# Values estimated by a neural network for materials that may not exist

Calculations on a-Nb0.52W0.31Al0.17O2.48 with ML-r2SCAN with HSE06's shift (remark: a learned potential made the glass; this method failed a lab check) yield an estimated E_g (Tauc) of 4.1 eV.
Calculations on amorphous Co62P28B10 with ML-r2SCAN meta-GGA (remark: a learned potential made the glass) yield a ρ of 7.3 g/cm³.
Calculations on CuPd(110)/Hf-terminated SrHfO3(010) with ML-r2SCAN+rVV10 (remark: this method failed a lab check) yield a separation work of 1.4 J/m².
With ML-HSE06 hybrid DFT, we obtain for Si on Ga's site in Bi3Ga5O12 [Ia-3d] (remark: further charges may be stable) an ε(+/0) − E_v of 4.0 eV.
Calculations on a film of ZrH on SiGe(100) with ML-r2SCAN with HSE06 band edges (remark: this method failed a lab check) yield a Schottky barrier to the conduction band of 0.5 eV.
With an ML model of the study of adsorption in HSE06 (starting from r2SCAN's structures), we obtain for a (010)-oriented surface of RbNb3O8 [Cmcm] a HSE06 adsorption energy of OH of 2.6 eV.
Calculations on a-Sn0.45In0.27Zn0.24Ge0.04O1.62 with ML-r2SCAN+rVV10 (remark: a learned potential made the glass) yield an elastic modulus (E) of 114 GPa.
Calculations on a (230)-oriented surface of CoFeTe2 [Pc] with ML-r2SCAN+U yield a surface energy per unit area of 0.2 J/m².